Surrogate-model predictions

ML-predicted HSE06 run on wurtzite aluminium nitride, arsenic-hafnium pair (As_N–Hf_Al) (remark: shallow levels aren't counted) finished: (2+/1+) double donor level above the valence band = 0.74 eV
estimated HSE06 run on diamond cubic elemental silicon, gold-nitrogen pair (Au_Si–N_i) (remark: shallow levels aren't counted) finished: (0/1-) acceptor level above the valence band = 0.73 eV
ML-estimated HSE06 run on baddeleyite (zirconium(IV) oxide), niobium-sulfur pair (Nb_Zr–S_O) (remark: shallow levels aren't counted) finished: (1-/2-) double acceptor level above the valence band = 5.17 eV
ML-estimated HSE06 run on cubic indium monophosphide (F-43m), molybdenum-lithium pair (Mo_In–Li_i) (remark: shallow levels aren't counted) finished: (2+/1+) double donor level above the valence band = 0.78 eV